Output of a DFT surrogate for real and hypothetical materials

| Formula | Symmetry | Case | Method | Remark | Result |
|---|---|---|---|---|---|
| AlAs0.375Sb0.625/AlAs0.3125Sb0.6875 on GaSb(001) | - | - | ML-HSE06+SOC | this method failed a lab check | hole barrier from the first layer into the second layer 0.0 eV |
| LaZn3P3 | P63/m | interstitial P | ML-HSE06 hybrid DFT | further charges may be stable | ε(-1/0) − Ev 0.5 eV |
| ZrCN | #59 | - | ML-r2SCAN, quasi-harmonic to first order | - | mean linear thermal expansion coefficient at 300 K from r2SCAN 6 10⁻⁶/K |
| BaSc on amorphous HfO2 | - | - | ML-r2SCAN meta-GGA | a learned potential made the glass; this method failed a lab check | effective work function of the metal on the dielectric 3.2 eV |